# A fitted model's guesses for materials that may not exist (not first-principles results)

ML-r2SCAN shifted to the HSE06 gap run on Ag3InY2Se6 in C2/m finished: birefringence at long wavelengths = 0.113
ML-r2SCAN+rVV10 shifted to the HSE06 gap run on Si8H16Cl2O4Pu in P-1 finished: birefringence at long wavelengths = 0.102
ML-r2SCAN shifted to the HSE06 gap run on Zr2RhRuBi2 in Pm finished: birefringence at long wavelengths = 0.0108
ML-r2SCAN+rVV10 shifted to the HSE06 gap run on C15H16INO in P-1, triclinic finished: birefringence at long wavelengths = 0.32
ML-r2SCAN+rVV10 shifted to the HSE06 gap run on NH4LaS2O8 in P4bm, tetragonal finished: birefringence at long wavelengths = 0.0174
ML-r2SCAN+rVV10 shifted to the HSE06 gap run on C16H11NOOs2 in P-1, triclinic finished: birefringence at long wavelengths = 0.250
ML-r2SCAN shifted to the HSE06 gap run on AlMgON in Pca21, orthorhombic finished: birefringence at long wavelengths = 0.031
ML-r2SCAN shifted to the HSE06 gap run on RuMgInRaO6 in I-4, tetragonal finished: birefringence at long wavelengths = 0.084
ML-r2SCAN+rVV10 shifted to the HSE06 gap run on GeBi2Se4 in Pbam, orthorhombic finished: birefringence at long wavelengths = 0.247
ML-r2SCAN+rVV10 shifted to the HSE06 gap run on NaRbAu2ZrSe4 in P2 finished: birefringence at long wavelengths = 0.161
ML-r2SCAN shifted to the HSE06 gap run on Mg2HfGeO6 in R3 finished: birefringence at long wavelengths = 0.0148
ML-r2SCAN+rVV10 shifted to the HSE06 gap run on Cs2GeB4S9 in C2 finished: birefringence at long wavelengths = 0.152